# Output of a DFT surrogate (not simulated directly)

We ran ML-DFT-r2SCAN on Mg(OH)2·H2O (space group P1) (remark: without LO-TO splitting) and found that its ω_max(Γ) is 3775 cm-1.

When Zr6Ag15SnAu (space group P4mm) is calculated with ML-DFT-r2SCAN, the B_0 is 115 GPa.